Sr7CaCu8Ge4As4 (Cmmm, no. 65); ML-r2SCAN; reflectance (λ = 650 nm): 41.3 %
Ca2Au3Al4Ge2 (Cmmm, no. 65); ML-r2SCAN; reflectance (λ = 650 nm): 52.7 %
Sr3Hf2Al7W4Au2 (R-3m, no. 166); ML-r2SCAN; reflectance (λ = 650 nm): 51.9 %
La2RuMg4 (Amm2, no. 38); ML-r2SCAN; reflectance (λ = 650 nm): 59.4 %
HfRhAl2 (Cmcm); ML-r2SCAN; reflectance (λ = 650 nm): 56.8 %
Y3Au4Al2Si2 (Immm, no. 71); ML-r2SCAN; reflectance (λ = 650 nm): 50.4 %
Pd9Al2Te (P4/mmm, no. 123); ML-r2SCAN; reflectance (λ = 650 nm): 62.9 %
La5Sc2SiRu5 (C2/m, no. 12); ML-r2SCAN; reflectance (λ = 650 nm): 55.6 %
Hf3Fe14Sn9Pd42 (I-43m, no. 217); ML-r2SCAN; reflectance (λ = 650 nm): 59.7 %
SrCa3La2O6 (Cm, no. 8); ML-r2SCAN; reflectance (λ = 650 nm): 32.9 %
Co5Pd (P4/mmm, no. 123); ML-r2SCAN; reflectance (λ = 650 nm): 67.6 %
La8MgAg2 (C2/m, no. 12); ML-r2SCAN; reflectance (λ = 650 nm): 68.8 %